Estimates from a network trained on simulations for materials that may not exist (not calculations)

LaHfP2 in P4/nmm by ML-r²SCAN+rVV10 -> compression modulus 102 GPa
hexagonal BN(0001) on a CsPbF3(100) substrate by ML-r²SCAN+rVV10 (remark: this method failed a lab check) -> ideal work of separation 0.3 J m⁻²
O4TcTi in C2/c, N replacing O (N_O) by ML-DFT-HSE06 (remark: further charges may be stable) -> E(+1/0) - E_VBM 0.6 eV
amorphous Hf38Mo32Li30 oxide by ML-r²SCAN with HSE06's shift (remark: a learned potential made the glass; this method failed a lab check) -> predicted Eg (Tauc) 4.1 eV
CuPrSe2 in P21/c by ML-r²SCAN+D4 -> average lattice thermal conductivity κL at 300 K without isotope scattering (Boltzmann transport equation, r2SCAN) 1.3 W m⁻¹ K⁻¹
TiAl(110) on a Si(110) substrate, fit 4 by ML-r²SCAN+rVV10 (remark: this method failed a lab check) -> ideal work of separation 2.8 J m⁻²
AgAs3Ru4Y2 in P-4m2 by ML-DFT-r2SCAN -> ΔEf -0.6 eV/atom
amorphous HfZrAlSiON (13.9 at.% Hf, 11.1 at.% Zr, 8.8 at.% Al, 6 at.% Si, 30.1 at.% O and 30.1 at.% N) by ML-r²SCAN+rVV10 (remark: a learned potential made the glass) -> Young's modulus E 158 GPa
AlBi2Nd in I4/mcm by ML-r²SCAN+rVV10 -> ΔEf -0.6 eV/atom
CsCuHfS2Te in P2/c, at 300 kelvin by ML-DFT-r2SCAN -> phonon thermal conductivity of the isotopically pure crystal 1.4 W m⁻¹ K⁻¹
AlP(110) on an InGaSb2(001) [zincblende (100)] substrate by ML-r²SCAN+rVV10 (remark: this method failed a lab check) -> ideal work of separation 0.7 J m⁻²
Ge2Te3 in P1 by ML-r²SCAN+rVV10 -> effective hole mass 1.1 m_e